CrNaO₄Ti [No. 74], titanium–sodium anti-site defect pair, charge: 0 by ML-r²SCAN+U -> site-exchange energy for two neighboring atoms 1.48 eV
Ba₂IKO₆ [No. 225], iodine–oxygen anti-site defect pair, charge: 0 by ML-r²SCAN+rVV10 -> site-exchange energy for two neighboring atoms 6.28 eV
As₆O₁₃Tc₂Zn [No. 115], zinc–technetium anti-site defect pair, charge: 0 by ML-r²SCAN+U -> site-exchange energy for two neighboring atoms 1.52 eV
Ge₄Hf₃Sc [No. 6], scandium–germanium anti-site defect pair, charge: 0 by ML-DFT-r2SCAN -> site-exchange energy for two neighboring atoms 2.94 eV
C₅H₁₂N₂S [No. 15], sulfur–hydrogen anti-site defect pair, charge: 0 by ML-DFT-r2SCAN -> site-exchange energy for two neighboring atoms 1.88 eV
BeGe₂Ir₆PuY₄ [No. 12], beryllium–yttrium anti-site defect pair, charge: 0 by ML-DFT-r2SCAN -> site-exchange energy for two neighboring atoms 2.26 eV
Ru₇Te [No. 187], ruthenium–tellurium anti-site defect pair, charge: 0 by ML-DFT-r2SCAN -> site-exchange energy for two neighboring atoms 1.08 eV
Al₅O₁₂Y₃ [No. 230], aluminum–yttrium anti-site defect pair, charge: 0 by ML-DFT-r2SCAN -> site-exchange energy for two neighboring atoms 3.56 eV
CdV2O6 [C2/m], V and Cd on each other's sites, charge: 0 by ML-DFT-r2SCAN -> site-exchange energy for two neighboring atoms 2.81 eV
AgAl [No. 221], aluminum–silver anti-site defect pair, charge: 0 by ML-DFT-r2SCAN -> site-exchange energy for two neighboring atoms 0.55 eV
Gd3Mg4GePd3Ru2 [Amm2], Mg and Gd on each other's sites, charge: 0 by ML-DFT-r2SCAN -> site-exchange energy for two neighboring atoms 0.64 eV
BFeMn [No. 63], iron–boron anti-site defect pair, charge: 0 by ML-DFT-r2SCAN -> site-exchange energy for two neighboring atoms 1.97 eV
KVO₃·H₂O [No. 33], potassium–hydrogen anti-site defect pair, charge: 0 by ML-DFT-r2SCAN -> site-exchange energy for two neighboring atoms 1.95 eV
In8IrO8 [Fm-3m], In and Ir on each other's sites, charge: 0 by ML-DFT-r2SCAN -> site-exchange energy for two neighboring atoms 4.07 eV
Nb₄Te₈V [No. 194], niobium–vanadium anti-site defect pair, charge: 0 by ML-DFT-r2SCAN -> site-exchange energy for two neighboring atoms 1.02 eV
AlScSi [No. 11], aluminum–silicon anti-site defect pair, charge: 0 by ML-DFT-r2SCAN -> site-exchange energy for two neighboring atoms 0.85 eV